Q: What does ML-r²SCAN+rVV10 give for glassy Te36Se35Ge29 (remark: a learned potential made the glass)?
A: The mean number of nearest neighbours is 2.6.